Estimated by a model fitted to DFT

θ-Al2O3 in C2/m, Ga on Al's site next to I on O's site by estimated HSE06 (remark: shallow levels aren't counted) => +2/+1 thermodynamic level below the CBM 6.11 eV
GaN, interstitial vanadium atom neighboring a native Ga interstitial by ML-estimated HSE06 (remark: shallow levels aren't counted) => (+2/+3) CTL below the CBM 1.64 eV